Machine-learning estimates, not calculations

Formula  Functional  Remark  Interfacial work of separation [J/m2]
orthorhombic Ti9Se2(100) grown on cubic LaH2(111)  estimated r²SCAN+rVV10  -  1.89
tetragonal Ba2Nb5O9(001) grown on body-centered cubic Nb(100)  estimated r²SCAN+rVV10  -  2.42
cubic Cu3Au(110) grown on α-Co2Si(100)  estimated r²SCAN+rVV10  -  3.94
FeB-type ZrGe(001) grown on rhombohedral Bi(0001)  estimated r²SCAN+rVV10  -  0.89
face-centered cubic Pd(111) grown on cubic ZnSe(111)A  estimated r²SCAN+rVV10  this method failed a lab check: work of separation  1.4
rhombohedral HgIn(01-12) grown on cubic Pd3Sn(111)  estimated r²SCAN+rVV10  -  2.04
hexagonal Ru(10-11) grown on cubic PdCu3(100)  estimated r²SCAN+rVV10  -  4.33
P63/mmc Ti3Al(0001) on Cmcm BaCu4S3(010)  estimated r²SCAN+rVV10  this method failed a lab check: work of separation  2.24